# Learned estimates of DFT results for materials that may not exist (not first-principles results)

| Compound | Symmetry | Functional | Bulk modulus [GPa] |
|---|---|---|---|
| C10H20N2O6 | P21/c | ML-r2SCAN+rVV10 | 17 |
| Hf3Sb2O | P4132 | ML-r²SCAN | 126 |
| NaCrW2O8 | P2/c | ML-r2SCAN+U | 96 |
| Ba13Sb2Te2Pt4 | C2/m | ML-r2SCAN+rVV10 | 22 |
| La4GeSb | P21/m | ML-r²SCAN | 44 |
| CsCaBr3 | P63/mmc | ML-r2SCAN+rVV10 | 17 |
| AgGeAuO4 | Imma | ML-r²SCAN | 104 |
| Hf6AlCdN4 | Pm | ML-r²SCAN | 175 |
| LaZr4Ga3SiPt3 | R-3m | ML-r²SCAN | 122 |
| Li2SnTe2Se | Cmc21 | ML-r2SCAN+rVV10 | 27 |
| Hf3NbRh2 | P4/mmm | ML-r²SCAN | 171 |
| La3Hf9Sb11 | I4/mmm | ML-r2SCAN+rVV10 | 92 |
| ZrV8Mo3 | P3m1 | ML-r²SCAN | 207 |
| SrBiCl2Ba6 | Cm | ML-r2SCAN+U | 15 |
| Ru2SiO7 | P2221 | ML-r2SCAN+U | 154 |
| Mn3Co9Ni8Pd9Pt3 | P3m1 | ML-r²SCAN | 193 |